Surrogate-model predictions

AlAs (F-43m), Si migration by the interstitial mechanism, zinc-blende, charge +2 / ML-predicted r²SCAN / migration barrier 1.15 eV
zinc blende SiGe, complex of fluorine in an interstitial position and nitrogen in an interstitial position, an ordered alloy / ML-estimated HSE / complex binding energy (E_F at midgap, positive = bound) 1.01 eV
Si2N2O (Cmc21), Ti on Si's site next to interstitial Na / ML-estimated HSE (remark: shallow levels aren't counted) / (0/-1) CTL above the VBM 5.1 eV
GaAs (gallium monoarsenide) (F-43m), O_i diffusion, zinc-blende, neutral charge state / estimated r²SCAN / migration barrier 1.9 eV
wurtzite aluminium nitride, complex of a zirconium-on-aluminum substitution and beryllium in an interstitial position / estimated HSE / complex binding energy (E_F at the CBM, positive = bound) 1.16 eV
cubic diamond (carbon), complex of a phosphorus substitutional and copper in an interstitial position / estimated HSE / complex binding energy (E_F at the CBM, positive = bound) 1.67 eV
quartz (silicon(IV) oxide) (P3_221), complex of a copper-on-silicon substitution and a native oxygen interstitial / ML-HSE / complex binding energy (Cu_Si[0] + O_i[0] -> (Cu_Si-O_i)[0], positive = bound) 2.34 eV
LaAlO3 (lanthanum aluminum oxide) (R-3c), Mo_i diffusion, rhombohedral, 2+ charge state / ML-estimated r²SCAN / migration barrier 1.6 eV
2H-WSe2 (P63/mmc), interstitial C next to interstitial Cl / ML-estimated HSE / complex binding energy (neutral pair from neutral constituents, positive = bound) 1.25 eV
monoclinic zirconium oxide (P2_1/c), complex of a magnesium-on-zirconium substitution and manganese in an interstitial position / ML-HSE / complex binding energy (Mg_Zr[-2] + Mn_i[+1] -> (Mg_Zr-Mn_i)[-1], positive = bound) 1.17 eV
LiTaO3 (lithium metatantalate) (R3c), Ba_i diffusion, rhombohedral, 2+ charge state / ML-predicted HSE / migration barrier 2.2 eV
bixbyite In2O3 (Ia-3), P on In's site next to Zr on In's site / ML-predicted HSE / complex binding energy (Fermi level at the host's own trapped hole's level, positive = bound) -0.23 eV